Surrogate-model predictions

According to ML-predicted r2SCAN+rVV10, Fm-3m Au(100) on Pnma SrSnO3(010) (remark: this method failed a lab check: work of separation) has an ideal work of separation of 1.15 J m⁻². According to ML-predicted r2SCAN+rVV10, rhombohedral SbI₃(101̄1) with a cubic Cs₂SnCl₆(100) overlayer has an ideal work of separation of 0.19 J m⁻². At the ML-predicted r2SCAN+rVV10 level, orthorhombic Pb₃O₄(100) with a hexagonal BaAg₅(112̄1) overlayer (remark: this method failed a lab check: work of separation) shows an ideal work of separation of 1.22 J m⁻². At the ML-predicted r2SCAN+rVV10 level, the Pt(001)/Nb₂C(011̄1) interface (remark: this method has passed no lab check, and failed one on pairs that react) shows an ideal work of separation of 4.9 J m⁻². According to ML-predicted r2SCAN+rVV10, hexagonal InGaO₃(101̄2) with a hexagonal Pd₂Ge(101̄0) overlayer (remark: this method failed a lab check: work of separation) has an ideal work of separation of 1.95 J m⁻². According to ML-predicted r2SCAN+rVV10, monoclinic YTaO₄(111̄) with a monoclinic MoO₂(100) overlayer (remark: this method failed a lab check: work of separation) has an ideal work of separation of 1.34 J m⁻². At the ML-predicted r2SCAN+rVV10 level, rhombohedral Ba₃Nb₂O₈(0001) with a cubic V(110) overlayer (remark: this method failed a lab check: work of separation) shows an ideal work of separation of 0.35 J m⁻². According to ML-predicted r2SCAN+rVV10, P63/mcm Zr5Si3(10-10) on P63/mmc RhTe(10-10) has an ideal work of separation of 2.8 J m⁻².